Approximate values: calculated results with some random noise added.

For lead substituted for germanium or silicon at the interface of Si0.75Ge0.25 grown on Si(001) (1.69×10¹⁴ atoms/cm²) (remark: the alloy is an ordered stand-in), the energy relative to the main interface site (in place of Si, in the sixth atomic layer of Si) at the approximate DFT (r2SCAN) level of theory is 0.04 eV.
Approximate hybrid DFT (HSE06) predicts the energy relative to the main interface site (in place of Si, in the interior of Si) for beryllium substituted for germanium or silicon at the interface of Si0.5Ge0.5 grown on Si(110) (1.19×10¹⁴ atoms/cm²) (remark: the alloy is an ordered stand-in) to be 0.63 eV.
Note that the approximate DFT (r2SCAN) energy relative to the main interface site (in place of Ga, in the third atomic layer of GaAs) for substitutional Fe on the Al or Ga site at the Al0.25Ga0.75As/GaAs(001) heterointerface (1.56×10¹⁴ atoms/cm²) is -0.08 eV.
Question: For substitutional Mg on the Ge site at the GaAs/Ge(110) interface (1.46×10¹⁴ atoms/cm²), what is the energy relative to the main interface site (in place of Ge, in the first atomic layer of Ge) in approximate hybrid DFT (HSE06)? Answer: about -0.01 eV.
The table lists the approximate DFT (r2SCAN) energy relative to the main interface site (in place of In, in the second atomic layer of In0.5Ga0.5As) for substitutional Be on the Ga or In site at the In0.5Ga0.5As/InP(001) heterointerface (1.43×10¹⁴ atoms/cm²) as 0.07 eV.
Based on approximate DFT (r2SCAN), the energy relative to the main interface site (in place of N, in the interior of GaN) for Sb in place of N at the interface of AlN on GaN(0001) (2.85×10¹⁴ per cm²) is estimated at 0.0 eV.
Note that the approximate DFT (r2SCAN) energy relative to the main interface site (in place of Ge, in the second atomic layer of Ge) for tin occupying Ge or Si lattice sites at the interface of germanium on (110)-oriented silicon (1.59×10¹⁴ atoms/cm²) is about 0.0 eV.
In the case of beryllium substituted for germanium or silicon at the interface of Si0.5Ge0.5 grown on Si(001) (1.69×10¹⁴ atoms/cm²) (remark: the alloy is an ordered stand-in), the energy relative to the main interface site (in place of Si, in the interior of Si) from approximate DFT (r2SCAN) is 0.6 eV.
Approximate DFT (r2SCAN) predicts the energy relative to the main interface site (in place of Ge, in the first atomic layer of Si0.25Ge0.75) for the Ge/Si0.25Ge0.75(001) heterojunction with an interfacial Ge or Si atom replaced by B (1.59×10¹⁴ atoms/cm²) (remark: the alloy is an ordered stand-in) to be 0.02 eV.
Approximate DFT (r2SCAN) energy relative to the main interface site (as an interstitial, in the interior of GaP) for interstitial Li at the GaP/Si(001) interface (1.69×10¹⁴ atoms/cm²): about 0.35 eV.
